Estimated by a model fitted to DFT

| Crystal | Method | Remark | Work of separation [J/m²] |
|---|---|---|---|
| CuS₂(100)/BaNbO₃(100) interface | ML-predicted r2SCAN+rVV10 | - | 1.8 |
| R-3m RbDyO2(10-14) on R-3c PrAlO3(11-20) | ML-predicted r2SCAN+rVV10 | - | 1.2 |
| ZrTe₃(101̄)/Zr₅Te₄(100) interface | ML-predicted r2SCAN+rVV10 | - | 0.9 |
| ScAl₃(110)/RbHoO₂(0001) interface | ML-predicted r2SCAN+rVV10 | this method failed a lab check: work of separation | 0.3 |